# A fitted model's guesses for materials that may not exist (not calculations)

SmB₂N₂ [P4/mbm] by ML-r²SCAN => bulk resistivity at room temperature 23 μΩ-cm
Sr$_2$LaPd$_9$ [I4mm, no. 107] by ML-r²SCAN => bulk resistivity at room temperature 29 μΩ-cm